Surrogate-model predictions

| crystal | functional | remark | interfacial work of separation [J/m^2] |
|---|---|---|---|
| film of Ti3O (0001) (P-31c) on Ta2GaC (0001) (P6_3/mmc) | estimated r2SCAN+rVV10 | - | 5.21 |
| I41/amd Sn(110) on P3m1 CuScS2(11-20) | estimated r2SCAN+rVV10 | this method failed a lab check: work of separation | 0.77 |
| film of TmMg (110) (Pm-3m) on Ta6S (10-1) (C2/c) | estimated r2SCAN+rVV10 | - | 2.84 |
| film of HfSiO4 (100) (I4_1/amd) on Ag2SiS3 (10-1) (P2_1/c) | estimated r2SCAN+rVV10 | - | 0.32 |